A fitted model's guesses for materials that may not exist (not simulated directly):

ML-r2SCAN with HSE06 band edges gives a CoSi/β-Ga₂O₃(100) Schottky junction (remark: this method failed a lab check) an electron barrier of 0.26 eV.

ML-r2SCAN with HSE06 band edges predicts that Ni2In3 on Si(001) (remark: this method failed a lab check) has an electron barrier of 0.56 eV.

ML-r2SCAN with HSE06 band edges gives Nb3Ge on GaN(000-1) (remark: this method failed a lab check) an electron barrier of 0.82 eV.

ML-r2SCAN with HSE06 band edges predicts that LaS on Si(001), with segregated H (remark: this method failed a lab check) has an electron barrier of 0.48 eV.